Approximate values from a learned model for real and hypothetical materials (not calculations).

the PdSn/GaN(000-1) interface was studied in ML-r2SCAN with HSE06 band edges (remark: this method failed a lab check), where its barrier height ΦBn equals 1.70 eV. Within ML-RPBE, the (001) surface of Sr4Pd3 (C2/m) is found to have a DFT-RPBE adsorption energy E_ads of O of -1.52 eV.